Estimated by a model fitted to DFT

Crystal & Theory & Remark & Result \\
\hline
hexagonal Tb(0001)/cubic NbC(100) interface & ML-estimated r²SCAN+rVV10 & - & work of separation (WoS) 2.84 J/m² \\
tetragonal NbPd$_3$(101)/cubic ZrN(100) interface & ML-estimated r²SCAN+rVV10 & - & work of separation (WoS) 3.18 J/m² \\
P42/mnm SnO2(100) on Fm-3m CeO2(111) & ML-estimated r²SCAN+rVV10 & - & work of separation (WoS) 1.5 J/m² \\
cubic YNi$_2$(110)/hexagonal Co(0001) interface & ML-estimated r²SCAN+rVV10 & - & work of separation (WoS) 3.75 J/m² \\
Fm-3m Ac(111) on C2/c Ta6S(10-1) & ML-estimated r²SCAN+rVV10 & - & work of separation (WoS) 2.46 J/m² \\
Fd-3m Bi2Ru2O7(111) on P-3m1 MgCl2(0001) & ML-estimated r²SCAN+rVV10 & this method failed a lab check: work of separation & work of separation (WoS) 0.38 J/m² \\
trigonal Co$_2$AlSi$_2$(0001)/orthorhombic Pd$_3$Te$_2$(110) interface & ML-estimated r²SCAN+rVV10 & - & work of separation (WoS) 2.62 J/m² \\
cubic GeTe(100)/cubic SrS(100) interface & ML-estimated r²SCAN+rVV10 & - & work of separation (WoS) 0.64 J/m² \\
cubic NbFeSb(110)/orthorhombic LaLuO$_3$(001) interface & ML-estimated r²SCAN+rVV10 & - & work of separation (WoS) 2.29 J/m² \\
cubic YZn(110)/trigonal AlPO$_4$(10$\bar{1}$0) interface & ML-estimated r²SCAN+rVV10 & this method failed a lab check: work of separation & work of separation (WoS) 1.7 J/m² \\
TiN(001)/β-NaFeO2-structured MgSiN$_2$(100) interface & ML-estimated r²SCAN+rVV10 & this method failed its lab check & interfacial cleavage energy 1.47 J/m² \\
tetragonal Ni$_2$B(211)/cubic YAg(100) interface & ML-estimated r²SCAN+rVV10 & - & work of separation (WoS) 4.25 J/m² \\
Pnma SrZnO2(001) on P4/nmm LaSF(101) & ML-estimated r²SCAN+rVV10 & - & work of separation (WoS) 1.83 J/m² \\
P21/m Nb2Se3(10-1) on Im-3m Fe(111) & ML-estimated r²SCAN+rVV10 & - & work of separation (WoS) 1.64 J/m² \\
P-6m2 WC(10-10) on Fm-3m LiI(100) & ML-estimated r²SCAN+rVV10 & this method failed a lab check: work of separation & work of separation (WoS) 0.39 J/m² \\
tetragonal TaNi$_2$(001)/tetragonal HfSiO$_4$(110) interface & ML-estimated r²SCAN+rVV10 & this method failed a lab check: work of separation & work of separation (WoS) 1.22 J/m² \\
rhombohedral YI$_3$(0001)/rhombohedral MoS$_2$(0001) interface & ML-estimated r²SCAN+rVV10 & - & work of separation (WoS) 0.24 J/m² \\
cubic KMgF$_3$(100)/cubic Na$_3$OCl(100) interface & ML-estimated r²SCAN+rVV10 & - & work of separation (WoS) 1.04 J/m² \\
Sr(001)/rock salt-structured BaO(110) interface & ML-estimated r²SCAN+rVV10 & this method failed a lab check: a work of adhesion's change between two substrates & interfacial cleavage energy 0.95 J/m² \\
tetragonal Ba$_2$ZrS$_4$(001)/cubic RbF(100) interface & ML-estimated r²SCAN+rVV10 & - & work of separation (WoS) 0.35 J/m² \\
Cmcm VB(010) on F-43m ScNiSb(100) & ML-estimated r²SCAN+rVV10 & this method failed a lab check: work of separation & work of separation (WoS) 3.19 J/m² \\
tetragonal Ba$_2$OTe(001)/tetragonal Sr$_4$As$_2$O(001) interface & ML-estimated r²SCAN+rVV10 & - & work of separation (WoS) 0.82 J/m² \\
orthorhombic Ru$_4$Si$_3$(001)/tetragonal K$_2$HgO$_2$(001) interface & ML-estimated r²SCAN+rVV10 & this method failed a lab check: work of separation & work of separation (WoS) 1.42 J/m² \\
cubic Co$_2$MnSi(110)/cubic KMgH$_3$(110) interface & ML-estimated r²SCAN+rVV10 & this method failed a lab check: work of separation & work of separation (WoS) 1.62 J/m² \\
P6/mmm SrPd5(10-10) on I41/a SrZnF4(101) & ML-estimated r²SCAN+rVV10 & this method failed a lab check: work of separation & work of separation (WoS) 1.32 J/m² \\
cubic AlAs(110)/tetragonal ZnSiAs$_2$(101) interface & ML-estimated r²SCAN+rVV10 & - & work of separation (WoS) 0.9 J/m² \\
tetragonal TiGa$_3$(001)/tetragonal IrO$_2$(100) interface & ML-estimated r²SCAN+rVV10 & - & work of separation (WoS) 4.6 J/m² \\
hexagonal Sr(10$\bar{1}$0)/orthorhombic Cu$_2$GeTe$_3$(101) interface & ML-estimated r²SCAN+rVV10 & - & work of separation (WoS) 1.53 J/m² \\
tetragonal Ti$_2$N(210)/cubic Fe$_3$Al(100) interface & ML-estimated r²SCAN+rVV10 & - & work of separation (WoS) 4.33 J/m² \\
cubic CoAl(110)/trigonal BaMg$_2$Bi$_2$(10$\bar{1}$1) interface & ML-estimated r²SCAN+rVV10 & this method failed a lab check: work of separation & work of separation (WoS) 1.24 J/m² \\
hexagonal AlN(10$\bar{1}$0)/rhombohedral IrF$_3$(10$\bar{1}$1) interface & ML-estimated r²SCAN+rVV10 & - & work of separation (WoS) 2.23 J/m² \\
Fm-3m YH2(110) on F-43m InSb(110) & ML-estimated r²SCAN+rVV10 & this method failed a lab check: work of separation & work of separation (WoS) 1.15 J/m² \\